# Output of a DFT surrogate (not simulated directly)

Crystal & Symmetry & Theory & Highest LO frequency of the IR-active modes [1/cm] \\
\hline
triclinic C$_{13}$H$_{18}$N$_{4}$O$_{2}$S & P$\bar{1}$, no. 2 & ML-DFT-r2SCAN & 3331 \\